Learned estimates of DFT results for possibly hypothetical materials (not first-principles results)

ML-r2SCAN run on LaAl5Fe9Si2N6 (P63/mmc, hexagonal), neutral V_Al, Al-rich limit finished: formation energy = 2.3 eV
ML-r2SCAN+rVV10 run on lithium copper indium telluride (LiCuIn2Te4) (P21/m, monoclinic), neutral V_Li, Li-rich limit finished: formation energy = 1.8 eV
ML-r2SCAN run on ScSbO4 (C2/c, monoclinic), neutral V_O, O-rich limit finished: formation energy = 3.0 eV
ML-HSE06 run on chalcopyrite copper indium telluride, neutral V_Te, Te-rich limit finished: formation energy = 2.3 eV
ML-r2SCAN run on scandium palladium silicide (Sc6Pd7Si16) (Fm-3m, cubic), neutral V_Pd, Pd-rich limit finished: formation energy = 1.9 eV
ML-r2SCAN+rVV10 run on K3YRh2Te6 (C2/m), neutral Te vacancy, Te-rich finished: formation energy = 2.6 eV
ML-r2SCAN run on TaCoP (Pnma), neutral Ta vacancy, Ta-rich finished: formation energy = 1.0 eV
ML-r2SCAN run on Hg3V2O6 (P21/c), neutral O vacancy, O-rich finished: formation energy = 3.3 eV
ML-r2SCAN+rVV10 run on potassium gadolinium zinc telluride (KGdZnTe3) (Cmcm, orthorhombic), neutral V_Te, Te-rich limit finished: formation energy = 2.8 eV
ML-r2SCAN run on calcium zinc platinum oxide (Ca7ZnPt2O12) (C2, monoclinic), neutral V_O, O-rich limit finished: formation energy = 3.1 eV
ML-r2SCAN run on Sc3Ag intermetallic (Imma, orthorhombic), neutral V_Ag, Ag-rich limit finished: formation energy = 1.8 eV
ML-r2SCAN+rVV10 run on CdAl4As4S (Cm, monoclinic), neutral V_S, S-rich limit finished: formation energy = 3.4 eV
ML-r2SCAN run on hafnium aluminum nitride (Hf6Al2N) (Fm-3m, cubic), neutral V_Al, Al-rich limit finished: formation energy = 3.2 eV
ML-r2SCAN run on Zn3B2Mo2O12 (C2/m, monoclinic), neutral V_O, O-rich limit finished: formation energy = 4.1 eV
ML-r2SCAN+rVV10 run on cadmium gold telluride (Cd3AuTe4) (P-43m, cubic), neutral V_Au, Au-rich limit finished: formation energy = 0.9 eV
ML-r2SCAN run on AuGeSb (C2), neutral Au vacancy, Au-rich finished: formation energy = 1.7 eV